crystal; theory; remark; Ec(second layer) - Ec(first layer) [eV]
PbZrO3/LaAl0.5In0.5O3 on LaInO3(001); an ML model of a dielectric-dependent hybrid with spin–orbit coupling; this method failed a lab check; 1.6
BiAl0.75Sc0.25O3/Ca0.5Pb0.5Sn0.5Ti0.5O3 (substrate: AgTaO3(001)); an ML model of a dielectric-dependent hybrid with spin–orbit coupling; this method failed a lab check; 0.8
SrHfO3/SrSnO3 (substrate: Ba0.5Pb0.5SnO3(001)); an ML model of a dielectric-dependent hybrid with spin–orbit coupling; this method failed a lab check; -2.4
BaSnO3/LaAl0.5Lu0.5O3 (substrate: SrZrO3(001)); an ML model of a dielectric-dependent hybrid with spin–orbit coupling; this method failed a lab check; 3.9
BiAlO3/NaTaO3 (substrate: SrSnO3(001)); an ML model of a dielectric-dependent hybrid with spin–orbit coupling; this method failed a lab check; 0.8
LaAlO3/Na0.5Ag0.5TaO3 (substrate: KNbO3(001)); an ML model of a dielectric-dependent hybrid with spin–orbit coupling; this method failed a lab check; -1.3
CaTiO3/BiScO3 (substrate: NaNbO3(001)); an ML model of a dielectric-dependent hybrid with spin–orbit coupling; this method failed a lab check; 0.6
YScO3/YLuO3 (substrate: Ba0.5Pb0.5TiO3(001)); an ML model of a dielectric-dependent hybrid with spin–orbit coupling; this method failed a lab check; 0.0
β-Ga2O3/β-Al1.5Ga0.5O3 (substrate: β-Al1.25In0.5Ga0.25O3(−201)); an ML model of a dielectric-dependent hybrid with spin–orbit coupling; this method failed a lab check; 1.2
β-Al0.25In0.25Ga1.5O3/β-Al1.25Ga0.75O3 (substrate: β-Ga2O3(−201)); an ML model of a dielectric-dependent hybrid with spin–orbit coupling; this method failed a lab check; 0.9
LaScO3/NaTa0.5Sb0.5O3 (substrate: K0.5Ag0.5TaO3(001)); an ML model of a dielectric-dependent hybrid with spin–orbit coupling; this method failed a lab check; -1.8
BaTiO3/AgTa0.5Nb0.5O3 (substrate: K0.5Ag0.5Ta0.5Nb0.5O3(001)); an ML model of a dielectric-dependent hybrid with spin–orbit coupling; this method failed a lab check; -0.1
SrHfO3/NaNbO3 on SrTiO3(001); an ML model of a dielectric-dependent hybrid with spin–orbit coupling; this method failed a lab check; -2.7
CaZr0.75Ti0.25O3/K0.5Na0.5NbO3 (substrate: GdScO3(001)); an ML model of a dielectric-dependent hybrid with spin–orbit coupling; this method failed a lab check; -1.6
Sr0.5Pb0.5HfO3/Sr0.5Pb0.5Zr0.25Sn0.75O3 (substrate: PrScO3(001)); an ML model of a dielectric-dependent hybrid with spin–orbit coupling; this method failed a lab check; -0.2
BiAl0.75Sc0.25O3/YAlO3 (substrate: NdGaO3(001)); an ML model of a dielectric-dependent hybrid with spin–orbit coupling; this method failed a lab check; 2.9
K0.5Ag0.5NbO3/Na0.5Ag0.5TaO3 on Ba0.5Pb0.5TiO3(001); an ML model of a dielectric-dependent hybrid with spin–orbit coupling; this method failed a lab check; 0.9
PbZrO3/NaSbO3 on NaTaO3(001); an ML model of a dielectric-dependent hybrid with spin–orbit coupling; this method failed a lab check; -1.5
BaTiO3/K0.5Na0.5SbO3 on LaAlO3(001); an ML model of a dielectric-dependent hybrid with spin–orbit coupling; this method failed a lab check; -1.2
PbTi0.25Ge0.75O3/AgTa0.75Nb0.25O3 (substrate: KTa0.5Nb0.5O3(001)); an ML model of a dielectric-dependent hybrid with spin–orbit coupling; this method failed a lab check; 0.1
PbTiO3/BaGeO3 (substrate: KNbO3(001)); an ML model of a dielectric-dependent hybrid with spin–orbit coupling; this method failed a lab check; -1.7
SrTiO3/SrZr0.75Sn0.25O3 (substrate: KNbO3(001)); an ML model of a dielectric-dependent hybrid with spin–orbit coupling; this method failed a lab check; 2.2
β-AlIn0.25Ga0.75O3/β-Al0.25In0.25Ga1.5O3 (substrate: β-AlIn0.25Ga0.75O3(010)); an ML model of a dielectric-dependent hybrid with spin–orbit coupling; this method failed a lab check; -0.6
β-Ga2O3/β-AlGaO3 (substrate: β-In0.5Ga1.5O3(010)); an ML model of a dielectric-dependent hybrid with spin–orbit coupling; this method failed a lab check; 1.0
NaTa0.5Sb0.5O3/Ca0.5Pb0.5Sn0.5Ti0.5O3 (substrate: SrTiO3(001)); an ML model of a dielectric-dependent hybrid with spin–orbit coupling; this method failed a lab check; -0.2
β-Al0.25In0.25Ga1.5O3/β-Al1.5Ga0.5O3 on β-AlIn0.25Ga0.75O3(−201); an ML model of a dielectric-dependent hybrid with spin–orbit coupling; this method failed a lab check; 1.1
β-Al0.5Ga1.5O3/β-Al0.5In0.25Ga1.25O3 (substrate: β-AlIn0.5Ga0.5O3(010)); an ML model of a dielectric-dependent hybrid with spin–orbit coupling; this method failed a lab check; -0.2
K0.5Ag0.5SbO3/NaSbO3 (substrate: GdScO3(001)); an ML model of a dielectric-dependent hybrid with spin–orbit coupling; this method failed a lab check; 0.7
β-Al0.75In0.5Ga0.75O3/β-Al1.5In0.25Ga0.25O3 on β-Ga2O3(010); an ML model of a dielectric-dependent hybrid with spin–orbit coupling; this method failed a lab check; 1.0
LaGa0.5Sc0.5O3/BaZr0.5Ti0.5O3 (substrate: SrTiO3(001)); an ML model of a dielectric-dependent hybrid with spin–orbit coupling; this method failed a lab check; -2.6
PbHf0.75Ti0.25O3/LaAl0.75Y0.25O3 (substrate: SrSnO3(001)); an ML model of a dielectric-dependent hybrid with spin–orbit coupling; this method failed a lab check; 2.1
LaLuO3/SrZr0.25Hf0.75O3 on LaSc0.5In0.5O3(001); an ML model of a dielectric-dependent hybrid with spin–orbit coupling; this method failed a lab check; -1.3